Surrogate-model predictions

tetragonal NbTe4(100) deposited on rhombohedral SrZrN2(10-14) by ML-estimated r2SCAN+rVV10 (remark: this method failed a lab check: work of separation) => work of separation 0.81 J/m²
Pd(111) on Ta-terminated Ta2B(001) by ML-estimated r2SCAN+rVV10 (remark: this method has passed no lab check, and failed one on pairs that react) => work of separation 5.44 J/m²
Pm-3m LaCd(100) on R3c BiFeO3(11-20) by ML-estimated r2SCAN+rVV10 (remark: this method failed a lab check: work of separation) => work of separation 4.19 J/m²
α-B6O(10-11) deposited on orthorhombic GeSe(100) by ML-estimated r2SCAN+rVV10 => work of separation 1.76 J/m²
hexagonal ZrB2(10-11) deposited on trigonal CdAs2O6(10-10) by ML-estimated r2SCAN+rVV10 (remark: this method failed a lab check: work of separation) => work of separation 3.97 J/m²
cubic CoSi2(110) deposited on fluorite-type HgF2(100) by ML-estimated r2SCAN+rVV10 (remark: this method failed a lab check: work of separation) => work of separation 3.04 J/m²
P63/mmc Re(0001) on Fd-3m Ge(111) by ML-estimated r2SCAN+rVV10 (remark: this method failed a lab check: work of separation) => work of separation 2.89 J/m²
Pm-3m ZrIr3(100) on Cmcm Sr3Sn2O7(100) by ML-estimated r2SCAN+rVV10 (remark: this method failed a lab check: work of separation) => work of separation 2.28 J/m²
monoclinic La2Si2O7(011) deposited on tetragonal BaO2(001) by ML-estimated r2SCAN+rVV10 => work of separation 0.74 J/m²
P4/mmm TiAl(001) on P42/mnm RuO2(110) by ML-estimated r2SCAN+rVV10 => work of separation 6.64 J/m²
rhombohedral Ag3AsSe3(11-20) deposited on cubic C(110) by ML-estimated r2SCAN+rVV10 => work of separation 1.51 J/m²
hexagonal ScTe(10-13) deposited on fcc Pd(110) by ML-estimated r2SCAN+rVV10 => work of separation 3.87 J/m²
P63/mmc CuS(0001) on I-42d ZnGeP2(110) by ML-estimated r2SCAN+rVV10 (remark: this method failed a lab check: work of separation) => work of separation 0.93 J/m²
hexagonal ScB2(11-20) deposited on tetragonal Ta3B2(110) by ML-estimated r2SCAN+rVV10 => work of separation 4.71 J/m²
TiSi2(001) (Fddd) deposited on trigonal TiSe2(0001) by ML-estimated r2SCAN+rVV10 => work of separation 0.99 J/m²
tetragonal Ba2Nb5O9(001) deposited on rhombohedral KNdS2(0001) by ML-estimated r2SCAN+rVV10 (remark: this method failed a lab check: work of separation) => work of separation 0.58 J/m²
cubic BaSnO3(100) deposited on rock-salt NaH(100) by ML-estimated r2SCAN+rVV10 => work of separation 1.51 J/m²
hexagonal TaSi2(10-10) deposited on cubic YB12(110) by ML-estimated r2SCAN+rVV10 => work of separation 3.8 J/m²
Pm-3n V3Sn(100) on Ia-3 In2O3(100) by ML-estimated r2SCAN+rVV10 (remark: this method failed a lab check: work of separation) => work of separation 3.39 J/m²
fcc Rh(100) deposited on β′-NbRu(110) by ML-estimated r2SCAN+rVV10 => work of separation 6.2 J/m²
trigonal GeO2(01-11) deposited on hexagonal AlN(10-10) by ML-estimated r2SCAN+rVV10 => work of separation 1.71 J/m²
hexagonal Ti(0001) deposited on fcc Pt(111) by ML-estimated r2SCAN+rVV10 => work of separation 6.42 J/m²
I4/mcm Mo5Si3(101) on Fm-3m Pb(110) by ML-estimated r2SCAN+rVV10 => work of separation 2.09 J/m²
Pm-3m CoGa(110) on Fm-3m La(111) by ML-estimated r2SCAN+rVV10 => work of separation 2.79 J/m²